Machine-learning estimates, not calculations

4H-SiC, Ni_i defect as a nearest neighbour of Ti at a site normally held by Si; ML-HSE06 (remark: shallow levels aren't counted); ε(0/-1) above the valence band maximum 2.76 eV
polar orthorhombic HfO2, La on Hf's site next to interstitial O; ML-predicted HSE06; pair binding energy at total charge -1 0.5 eV